Estimates from a network trained on simulations for known or invented materials (not first-principles results).

tetragonal PbTiO3(100) with an IrO2(101) overlayer was studied in ML-r2SCAN+rVV10 with HSE06 band edges (remark: this method failed a lab check), where its electron barrier equals 1.16 eV.
the Mo(110)/SrMoO4(001) interface was studied in ML-r2SCAN+rVV10 with HSE06 band edges, where its electron barrier equals 0.80 eV.
NaMg2(CN2)Br3 [No. 8] was studied in ML-HSE06, where its estimated band gap equals 5.23 eV.
Within ML-r2SCAN+rVV10 with HSE06 band edges, P42/mnm RuO2(100) on Fm-3m K2SnCl6(111) (remark: this method failed a lab check) is found to have an electron barrier of 1.00 eV.
Within ML-r2SCAN, amorphous Co40Ni32Si28 oxide (remark: a learned potential made the glass) is found to have a static dielectric constant of 9.3.
Within ML-r2SCAN, MgHfN2 [No. 33] is found to have a mean lattice thermal conductivity with one isotope of each element at 300 K by the Boltzmann equation in r2SCAN of 34 W/(m K).
A Nb atom occupying a Hf lattice site in HfO2 [No. 14] (in the growth that favours it most) was studied in ML-r2SCAN with HSE06 band edges (remark: further charges may be stable), where its formation energy with Fermi level in mid gap equals 0.23 eV.
amorphous Si49La24P15Ca12 oxide was studied in ML-r2SCAN (remark: a learned potential made the glass), where its static dielectric constant equals 9.2.